ML estimates (not calculations).

SrY3Al8 (space group R3m), (11-20) surface by ML-DFT-r2SCAN → work function 3.92 eV